Surrogate-model predictions

## interface between La(111) and ilmenite-type MgTiO3(10−14)
ML-predicted r2SCAN+rVV10 results
remark: this method failed a lab check: a work of adhesion's change between two substrates
work of interfacial separation per unit area: 1.5 J/m²

## BaSrTi2O6(100) [I4mm] [perovskite (110)]/Ge(110) [Fd-3m] stack
ML-predicted r2SCAN+rVV10 results
interface separation energy: 1.27 J/m²

## Mn2Au(001) [I4/mmm]/Ir(110) [Fm-3m] stack
ML-predicted r2SCAN+rVV10 results
interface separation energy: 5.08 J/m²

## TaN(10-10) [P-6m2]/PdCoO2(01-15) [R-3m] stack
ML-predicted r2SCAN+rVV10 results
interface separation energy: 1.88 J/m²

## Fm-3m ThGe(100) on F-43m ZnS(100)
ML-predicted r2SCAN+rVV10 results
remark: this method failed a lab check: work of separation
interface separation energy: 1.05 J/m²

## HfIr3(111) [Pm-3m]/Li2Se(111) [Fm-3m] stack
ML-predicted r2SCAN+rVV10 results
remark: this method failed a lab check: work of separation
interface separation energy: 1.04 J/m²

## interface between Sr(001) and Mo-terminated A15-type Mo3Si(001)
ML-predicted r2SCAN+rVV10 results
remark: this method has passed no lab check, and failed one on pairs that react
work of interfacial separation per unit area: 1.75 J/m²

## Ti2GaC(0001) [P63/mmc]/Cu2HgSiTe4(103) [I-42m] stack
ML-predicted r2SCAN+rVV10 results
remark: this method failed a lab check: work of separation
interface separation energy: 3.08 J/m²

## Pt3Te4(0001) [R-3m]/Cu(110) [Fm-3m] stack
ML-predicted r2SCAN+rVV10 results
interface separation energy: 1.59 J/m²

## Mo(100) [Im-3m]/CdAs2(110) [I4122] stack
ML-predicted r2SCAN+rVV10 results
remark: this method failed a lab check: work of separation
interface separation energy: 2.97 J/m²

## HgIn(11-20) [R-3m]/Ti2InN(0001) [P63/mmc] stack
ML-predicted r2SCAN+rVV10 results
interface separation energy: 2.95 J/m²

## MoP2(010) [Cmc21]/BaCu4S3(010) [Cmcm] stack
ML-predicted r2SCAN+rVV10 results
remark: this method failed a lab check: work of separation
interface separation energy: 0.57 J/m²

## interface between RuAl(110) and MgB-terminated aluminium diboride-type MgB2(10−14)
ML-predicted r2SCAN+rVV10 results
remark: this method has passed no lab check, and failed one on pairs that react
work of interfacial separation per unit area: 3.13 J/m²

## Cr(100) [Im-3m]/KMgF3(100) [Pm-3m] stack
ML-predicted r2SCAN+rVV10 results
remark: this method failed a lab check: work of separation
interface separation energy: 0.51 J/m²

## Pd(110) [Fm-3m]/TaNi2(110) [I4/mmm] stack
ML-predicted r2SCAN+rVV10 results
interface separation energy: 4.7 J/m²

## Pm-3m NbIr3(110) on P-4m2 InGaSb2(100) [zincblende (110)]
ML-predicted r2SCAN+rVV10 results
remark: this method failed a lab check: work of separation
interface separation energy: 3.04 J/m²

## ZnO(11-20) [P63mc]/InGa3N4(010) [Cm] [wurtzite (11-20)] stack
ML-predicted r2SCAN+rVV10 results
interface separation energy: 3.22 J/m²

## MoSi2(001) [I4/mmm]/SrAgP(0001) [P63/mmc] stack
ML-predicted r2SCAN+rVV10 results
remark: this method failed a lab check: work of separation
interface separation energy: 1.56 J/m²

## P6422 TaSi2(0001) on Pm-3m ScPt3(111)
ML-predicted r2SCAN+rVV10 results
interface separation energy: 4.44 J/m²

## PdCu3(111) [Pm-3m]/Ru7B3(10-10) [P63mc] stack
ML-predicted r2SCAN+rVV10 results
interface separation energy: 3.82 J/m²

## P63/mmc Ta2GaC(0001) on P4/mmm FePt(101)
ML-predicted r2SCAN+rVV10 results
interface separation energy: 5.09 J/m²

## InTe(100) [Fm-3m]/WSe2(0001) [P63/mmc] stack
ML-predicted r2SCAN+rVV10 results
remark: this method failed a lab check: work of separation
interface separation energy: 0.32 J/m²

## Rh(111) [Fm-3m]/ThRh3(110) [Pm-3m] stack
ML-predicted r2SCAN+rVV10 results
interface separation energy: 4.24 J/m²

## AgAlO2(10-10) [P63/mmc]/MgSiAs2(101) [I-42d] stack
ML-predicted r2SCAN+rVV10 results
interface separation energy: 1.06 J/m²

## FeRh(100) [Pm-3m]/ScNiBi(110) [F-43m] stack
ML-predicted r2SCAN+rVV10 results
remark: this method failed a lab check: work of separation
interface separation energy: 2.59 J/m²

## YB4(110) [P4/mbm]/RbLuS2(0001) [R-3m] stack
ML-predicted r2SCAN+rVV10 results
remark: this method failed a lab check: work of separation
interface separation energy: 0.68 J/m²

## Im-3m V(100) on C2/m TiO(20-1)
ML-predicted r2SCAN+rVV10 results
interface separation energy: 4.47 J/m²

## Ti5Si3(10-10) [P63/mcm]/ErMg(100) [Pm-3m] stack
ML-predicted r2SCAN+rVV10 results
interface separation energy: 2.92 J/m²

## MoO2(001) [P42/mnm]/Nb5Ge3(110) [I4/mcm] stack
ML-predicted r2SCAN+rVV10 results
interface separation energy: 3.3 J/m²

## Li(100) [Im-3m]/RbCl(100) [Fm-3m] stack
ML-predicted r2SCAN+rVV10 results
remark: this method failed a lab check: work of separation
interface separation energy: 0.21 J/m²

## NbSb2(001) [C2/m]/Nb3B4(001) [Immm] stack
ML-predicted r2SCAN+rVV10 results
interface separation energy: 4.01 J/m²

## Fm-3m Ag(111) on P6/mmm ThNi2(10-10)
ML-predicted r2SCAN+rVV10 results
interface separation energy: 2.48 J/m²